Estimates, from a fitted model

# ML-estimated high-frequency permittivity; ML-estimated Young's modulus [GPa]; ML-estimated melting temperature [K]; ML-estimated bulk modulus [GPa]; ML-estimated volume per atom [Å³]
Cd0.05Si0.95 = 13, 127, 1329, 89, 20.5
W0.98Mo0.02S2 = 11, 103, 1674, 57, 17.74
Ba2Mg2Ga12O22 = 3.2, 129, 1843, 111, 13.14
Hf2O7Tm2 (space group P4_12_12) = 4.0, 241, 2588, 171, 12.74
Cd2Si = 17, 83, 854, 63, 21.9
TeCl6 = 3.5, 11.7, 284, 7.6, 30.0
Ta2MgPb3O9 = 5.6, 154, 1596, 111, 13.38
Cu3Ge4MgO12 = 4.2, 253, 1509, 193, 9.61
Zn0.08Ga1.92O3 = 3.5, 217, 1897, 192, 10.48
BaBe2P2 = 9, 114, 1914, 66, 18.29
Zn5Se4Br2O12 = 3.5, 53, 955, 37.6, 15.71
Mg0.6Zn0.4O = 3.4, 248, 2150, 160, 9.63
AlMgH5 = 3.7, 69, 704, 39.7, 9.85
Nb2Ba5Cl2O9 = 3.4, 65, 1897, 55, 20.2
MgSiSb2 (space group I-42d) = 10, 57, 951, 51, 29.2
TbYO3 = 3.9, 189, 2466, 152, 14.36
Yb2HgTe4 = 10, 38.5, 1265, 41.3, 32.6
SiNiO3 = 3.1, 200, 1771, 141, 10.12
Ta2Mg2CeN6 (space group I4/mmm) = 7.8, 255, 2019, 161, 12.36
AlCs5F8 = 2.1, 29.9, 950, 27.4, 22.1
In3Nb2Ta9O20 = 8, 198, 1935, 164, 12.95
CuTa2S5 = 15, 67, 1464, 64, 19.63
MnHN2 = 6.9, 121, 1000, 78, 9.21